At the ML-r2SCAN meta-GGA level, the AlAs(110)/HfOs interface shows an interface energy of 1.21 J/m².
At the ML-r2SCAN meta-GGA level, the β-Ga₂O₃(010)/AuSb₂ interface shows an interface energy of 1.55 J/m².
According to ML-r2SCAN meta-GGA, the InGaP₂(001)/Ta₃Sb interface has an interface energy of 0.40 J/m².
According to ML-r2SCAN meta-GGA, the O-terminated diamond(001)/Zr₃Cu₄Si₂ interface has an interface energy of -4.82 J/m².
According to ML-r2SCAN meta-GGA, the β-Ga₂O₃(100)/Ru₂Si interface has an interface energy of 1.75 J/m².
According to ML-r2SCAN meta-GGA, the Ge(111)/Mo₂C interface has an interface energy of 1.53 J/m².
At the ML-r2SCAN meta-GGA level, the GaN(0001̄)/LaSi interface shows an interface energy of 0.44 J/m².
According to ML-r2SCAN meta-GGA, the O-terminated diamond(001)/Lu interface has an interface energy of -7.10 J/m².